Estimates, from a fitted model

# ML-estimated band gap [eV]; ML-estimated highest phonon frequency [cm⁻¹]; ML-estimated volume per atom [Å³]; ML-estimated fusion temperature [K]; ML-estimated thermal conductivity [W/mK]
KCa₃SbO₆, 4.52, 700, 13.97, 2059, 2.34
La₂Zr₂O₅Se₂, 2.43, 600, 18.05, 2192, 2.99
NaInS₁.₅₂Se₀.₄₈, 2.87, 290, 22.0, 1177, 1.46
Cs₂AgBi₀.₀₇Sb₀.₉₃Br₆, 2.14, 190, 35.7, 802, 0.376
CuInGeTe₄, 0.75, 220, 30.2, 908, 1.69
Pb₀.₆₆Sr₀.₃₄Te, 0.99, 120, 34.7, 1253, 0.94
SnCN2, 2.35, 2000, 14.91, 940, 7.2
W₂SN₂O₁₀, 3.16, 1600, 14.89, 779, 2.44